{"formula": "CaPdGa2Al", "sg": "Imm2", "case": "(114) surface", "xc": "ML-r2SCAN", "work function Φ [eV]": 3.95}
{"formula": "double-layer PdS2", "xc": "ML-r²SCAN+rVV10", "remark": "this method failed a lab check", "work of separation [J m⁻²]": 0.400}